Formula, Method, Remark, per-atom formation energy [eV atom⁻¹]
amorphous Al30La29Si24Y17 oxide, ML-r²SCAN, a learned potential made the glass, -3.40
amorphous Si92Sr6La2 oxynitride with 31% N, ML-r²SCAN, a learned potential made the glass, -2.29
amorphous S50Si9Te41, ML-r2SCAN+D3, a learned potential made the glass, -0.10
S55Ga25Si20 glass, ML-r2SCAN+D3, a learned potential made the glass, -0.52
amorphous Si24Se61S15, ML-r2SCAN+D3, a learned potential made the glass, -0.32
SiO2-Al2O3-Y2O3 glass (molar ratio 65.8:22.8:11.4), ML-r²SCAN, a learned potential made the glass, -3.14
SiO2-SrO-Ta2O5 glass (molar ratio 82.1:15.4:2.6), ML-r²SCAN, a learned potential made the glass, -2.98
Te34Ge31S18Si12Ga5 glass, ML-r2SCAN+D3, a learned potential made the glass, -0.10
amorphous Al51As49 oxynitride with 28% N, ML-r²SCAN, a learned potential made the glass, -2.04
S41Ge24Te23Si8Sb4 glass, ML-r2SCAN+D3, a learned potential made the glass, -0.22
Sc0.46Si0.46Ti0.08O1.42N0.23 glass, ML-r²SCAN, a learned potential made the glass, -2.98
amorphous Ge15Sb30Se55, ML-r2SCAN+D3, a learned potential made the glass, -0.14
Al2O3-Y2O3-SiO2 glass (molar ratio 41.7:25:33.3), ML-r²SCAN, a learned potential made the glass, -3.31
amorphous As48Y28Ti24 oxide, ML-r²SCAN, a learned potential made the glass, -2.70
Te43Se27Ge18Si12 glass, ML-r2SCAN+D3, a learned potential made the glass, -0.08
Y2O3-GeO2-La2O3 glass (molar ratio 31.7:56.1:12.2), ML-r²SCAN, a learned potential made the glass, -3.09